- K12Ca2Mn4Cd3Sb10 (space group R-3m, rhombohedral): ML-r²SCAN+rVV10 estimated band gap 1.01 eV
- nickel zinc nitride Ni34Zn12N11 (space group Cmmm, orthorhombic): ML-PBEsol bulk modulus 209 GPa
- rhombohedral Ga2O3 (0001) on a TiAlN2 (001) [rock salt (100)] substrate: ML-r²SCAN+rVV10 (remark: this method failed a lab check) work of separation 2.56 J/m²
- As9GaSn2 (space group P4/mmm, tetragonal): ML-r2SCAN estimated band gap 0.00 eV
- intermetallic LaAgGa2Al (space group I-4m2, tetragonal): ML-r2SCAN shear modulus 53 GPa
- zinc (space group Fm-3m, cubic), dilute limit of In doping: ML-r2SCAN heat of solution from its element 0.52 eV
- CsAu2Cd2 (space group I4/mmm), (100) surface: ML-r²SCAN+rVV10 surface energy 0.58 J/m²
- BeO (10−10) covered by Re (0001): ML-r²SCAN+rVV10 (remark: this method failed a lab check) work of separation 0.88 J/m²
- bilayer Cr3S4: ML-r²SCAN+rVV10 (remark: this method failed a lab check) work of separation 0.366 J/m²
- Zn2InPSe2 (space group R3m, rhombohedral): ML-r2SCAN electronic permittivity by r2SCAN 7.37
- intermetallic VFeNiGa (space group I-4m2, tetragonal): ML-r2SCAN plasma frequency 3.05 eV
- Zr (space group P63/mmc), dilute Cu solute: ML-r2SCAN heat of solution from its element 0.58 eV